Output of a DFT surrogate for real and hypothetical materials (not calculations)

ML-HSE06 gives F at the Se position in MgSe2 [Pa-3] (remark: further charges may be stable) a donor level (+/0) above Ev of 0.27 eV.
ML-r2SCAN gives Mg3Sc3Al2Cu4 [Cmc21] an intrinsic resistivity at 300 K of 42.6 uOhm cm.